ML estimates for known or invented materials (not first-principles results)

formula  theory  remark  work of separation [J/m^2]
Fd-3m YPt2(110) deposited on Fm-3m MgO(100)  ML-r²SCAN+rVV10  this method failed a lab check  1.1
Pm-3m KTaO3(110) deposited on P2_1/m HfS3(001)  ML-r²SCAN+rVV10  this method failed a lab check  0.3